Properties predicted by machine learning for known or invented materials (not first-principles results).

Within ML-r²SCAN+rVV10 with HSE06 band edges, tetragonal Cu<sub>2</sub>ZnSnSe<sub>4</sub>(100) on orthorhombic Ag<sub>2</sub>GeS<sub>3</sub>(010) is found to have a ΔE<sub>v</sub> (Cu<sub>2</sub>ZnSnSe<sub>4</sub> relative to Ag<sub>2</sub>GeS<sub>3</sub>) of 0.38 eV. Within ML-r²SCAN+rVV10 with HSE06 band edges, tetragonal PbTiO<sub>3</sub>(100) on tetragonal Ba<sub>2</sub>ZnN<sub>2</sub>(001) is found to have a ΔE<sub>v</sub> (PbTiO<sub>3</sub> relative to Ba<sub>2</sub>ZnN<sub>2</sub>) of -1.07 eV.